Values estimated by a neural network for possibly hypothetical materials (not first-principles results)

We ran ML-r²SCAN on FeCu₄Si₅ (No. 84) and found that its formation energy is 0.01 eV/atom.

We ran ML-GGA-PBEsol on Sn₃Sb₂Se₆ (No. 147) and found that its resistivity at 300 K is 109 μΩ cm.

We ran ML-r²SCAN on the (010) facet of Pr₄Te₃Se (No. 65) and found that its surface energy is 0.43 J/m2.

When Cs2Rb5AgGe2S2O7 (C2) is calculated with ML-r²SCAN, the estimated band gap is 1.46 eV.

We ran ML-r2SCAN+rVV10 with HSE06 band edges on P-43m Cu3TaSe4(110) on I4/mcm SrS2(100) and found that its valence offset (film less substrate) is -0.37 eV.

When the titanium nitride (100)/1L tin selenide junction is calculated with ML-r2SCAN+rVV10 with HSE06 band edges (remark: this method failed a lab check), the electron barrier is 0.09 eV.

We ran ML-HSE on BaPbGeS4 (P21/m) and found that its estimated band gap is 3.08 eV.

We ran ML-r²SCAN on a neutral V_O center in Ba₃Sr₃Mg₂O₈ (No. 26) (O-rich chemical potentials) and found that its formation energy is 6.24 eV.

We ran ML-r2SCAN+rVV10 with HSE06 band edges on a N_P center in SrIn₂P₂ (No. 194) (under the most favorable growth conditions for the defect) (remark: further charges may be stable) and found that its formation energy with Fermi level in mid gap is 1.43 eV.

We ran ML-r²SCAN on the (111) facet of Ba₃Sb₂S₇ (No. 15) (from the bulk band edges) and found that its ionization potential is 4.90 eV.

When 4H-SiC(0001̄) covered by Zr₂Cu is calculated with ML-r2SCAN with HSE06 band edges (remark: this method failed a lab check), the electron barrier is 1.30 eV.

We ran ML-HSE on BiHfMoO₆ (No. 1) and found that its estimated band gap is 1.74 eV.